## Y3Cu2Ag (space group I4/mmm)
ML-r2SCAN results
interband ε2 (1.25 eV): 12.6